Task: estimate the ML-r2SCAN+rVV10 result for glassy Te33Se27B26As14 (remark: a learned potential made the glass).
Answer: elastic modulus 22.0 GPa

Task: estimate the ML-r2SCAN+rVV10 result for amorphous Al40N23H37 at 2.378 g/cm³ (remark: a learned potential made the glass).
Answer: elastic modulus 197 GPa

Task: estimate the ML-r2SCAN+rVV10 result for glassy Al0.52Zr0.3Lu0.18O0.97N0.46 (remark: a learned potential made the glass).
Answer: elastic modulus 147 GPa

Task: estimate the ML-r2SCAN+rVV10 result for glassy P2O5-ZnO-WO3 (27.9 mol% ZnO and 8.2 mol% WO3, balance P2O5) (remark: a learned potential made the glass).
Answer: elastic modulus 51.5 GPa

Q: What does ML-r2SCAN+rVV10 give for glassy Hf0.67Sr0.33O0.82N0.57 (remark: a learned potential made the glass)?
A: The elastic modulus is 104 GPa.

Q: What does ML-r2SCAN+rVV10 give for glassy Si0.06C0.58H0.36 (2.459 g/cm3) (remark: a learned potential made the glass)?
A: The elastic modulus is 275 GPa.

Task: estimate the ML-r2SCAN+rVV10 result for glassy In0.89Bi0.11O1.5 (remark: a learned potential made the glass).
Answer: elastic modulus 97 GPa

Q: What does ML-r2SCAN+rVV10 give for amorphous W79P11Ge10 oxide (remark: a learned potential made the glass)?
A: The elastic modulus is 39.0 GPa.

Task: estimate the ML-r2SCAN+rVV10 result for glassy Si0.87B0.13O0.93N0.67 (remark: a learned potential made the glass).
Answer: elastic modulus 129 GPa

Task: estimate the ML-r2SCAN+rVV10 result for glassy Nb2O5-TiO2 (43.8 mol% TiO2, balance Nb2O5) (remark: a learned potential made the glass).
Answer: elastic modulus 78 GPa

Task: estimate the ML-r2SCAN+rVV10 result for amorphous Zn57Ge26Se17 oxide (remark: a learned potential made the glass).
Answer: elastic modulus 72 GPa

Task: estimate the ML-r2SCAN+rVV10 result for glassy MgO-Al2O3-B2O3 (21.7 mol% Al2O3 and 18.2 mol% B2O3, balance MgO) (remark: a learned potential made the glass).
Answer: elastic modulus 108 GPa

Task: estimate the ML-r2SCAN+rVV10 result for glassy Nb2O5-SiO2-La2O3 (39.6 mol% Nb2O5 and 4.3 mol% La2O3, balance SiO2) (remark: a learned potential made the glass).
Answer: elastic modulus 61 GPa

Task: estimate the ML-r2SCAN+rVV10 result for glassy In2O3-Ta2O5 (45 mol% Ta2O5, balance In2O3) (remark: a learned potential made the glass).
Answer: elastic modulus 102 GPa

Q: What does ML-r2SCAN+rVV10 give for glassy Si0.64Al0.3B0.06O1.01N0.54 (remark: a learned potential made the glass)?
A: The elastic modulus is 140 GPa.

Task: estimate the ML-r2SCAN+rVV10 result for glassy P69Te24S7 (remark: a learned potential made the glass).
Answer: elastic modulus 24.5 GPa